Approximate values from a learned model

When Na2BaCuGaSi3 (space group Pmn21) is calculated with ML-r²SCAN, the formation energy per atom is -0.23 eV atom⁻¹.

When AlCo2Cu3W6O24 (space group P21/c) (at 300 K) is calculated with ML-r²SCAN, the κ_lat without phonon-isotope scattering is 1.83 W/(m K).

When Cs7LiSc4Re4As16 (space group P-1) is calculated with ML-r²SCAN, the formation energy per atom is -0.69 eV atom⁻¹.

When SiGe (110) covered by Ti5Sn3 is calculated with ML-r²SCAN, the interface energy is 0.01 J/m^2.

When BaAg5 (0001) on a polar orthorhombic ZrO2 (110) substrate, coincidence cell 2 is calculated with ML-r²SCAN+rVV10 (remark: this method failed a lab check), the W_sep is 1.11 J/m^2.

We ran ML-r²SCAN+rVV10 with HSE06 band edges on the point defect As_Se in scandium selenide Sc2Se3 (space group Pnma) (Δμ at the growth limit of lowest defect ΔHf) (remark: further charges may be stable) and found that its formation energy ΔEf with the Fermi level at the center of the bandgap is 0.94 eV.

When the (101) surface plane of strontium tungsten oxide SrWO4 (space group I41/a) (from the bulk band edges) is calculated with ML-r²SCAN, the VBM depth below vacuum is 6.13 eV.

We ran ML-r²SCAN+rVV10 on Y3PTe3 (space group P21/c) and found that its mh* is 0.47 mₑ.

We ran ML-r²SCAN+rVV10 on CaY3Te3Ge2 (space group R3m) and found that its elastic shear modulus is 29.6 GPa.

We ran ML-r²SCAN on CaPdMgAl3 intermetallic (space group P-6m2) and found that its bulk resistivity at room temperature is 14.4 micro-ohm cm.

We ran ML-r²SCAN on Si (110) covered by Pt3Te4, with segregated Er and found that its interface energy is -0.32 J/m^2.

When Sr2Au3InGe4 (space group P-4m2) is calculated with ML-r²SCAN, the Drude plasma frequency is 4.18 eV.

When the (01-1) surface of FePbF6 (space group P-1) (from the bulk band edges) is calculated with ML-HSE06, the VBM depth below vacuum is 9.10 eV.

When Nb0.7Si0.3O1.43N0.61 on Si is calculated with ML-r²SCAN with hybrid band edges (remark: a learned potential made the glass; this method failed a lab check), the electron tunneling barrier is 0.11 eV.

We ran ML-r²SCAN on BeHgTeSe (space group Pban) and found that its CBM effective mass is 0.266 mₑ.

We ran ML-r²SCAN on a Pt3Sr/SiO2 stack (remark: a learned potential made the glass) and found that its unrelaxed interfacial separation energy per unit area is 1.25 J/m^2.